# Predictions of a model fitted to DFT for known or invented materials

* HfRe/HfO2 gate stack: ML-r2SCAN meta-GGA (remark: a learned potential made the glass; this method failed a lab check) effective work function (EWF) 3.59 eV
* a-Ti0.68Si0.32O1.24N0.507: ML-r2SCAN+rVV10 (remark: a learned potential made the glass) formation energy per atom -2.62 eV/atom
* Ta3VZn20Ni24 (#1): ML-HSE06 hybrid DFT predicted E_gap 0.00 eV
* YZnSbO (#166), at T = 300 K: ML-r2SCAN meta-GGA κL (isotopically pure) 2.46 W m⁻¹ K⁻¹
* monoclinic HfTe3(10-1)/monoclinic SrBi2O4(100): ML-r2SCAN+rVV10 (remark: this method failed a lab check) ideal work of separation (W_sep) 0.28 J m-2
* CsK2BSe3 (#59): ML-r2SCAN+rVV10 hole effective mass 1.39 m_e
* ordered RbZn0.875Hg0.125Cl3 (#3), at T = 300 K: ML-r2SCAN+rVV10 κL (isotopically pure) 0.290 W m⁻¹ K⁻¹
* single-layer SnSe2 contacted by Au(100): ML-r2SCAN+rVV10 with HSE06 band edges (remark: this method failed a lab check) ΦBn 0.03 eV
* PbSnMoO6 (P3), O vacancy: ML-r2SCAN with HSE06 band edges (remark: further charges may be stable) E(0/-1) - E_VBM 2.33 eV
* Li7InPd4 (#191), neutral V_Pd center, μ_Pd at the Pd-rich limit: ML-r2SCAN meta-GGA formation energy 1.28 eV
* NaBr·H2O (#63), diffusion of interstitial Na, ion charge: 1, path: the easiest: ML-r2SCAN on a learned potential's paths barrier height for migration 0.21 eV
* C18H13N3O3 (#2): ML-r2SCAN+rVV10 electron effective mass m* 7.4 m_e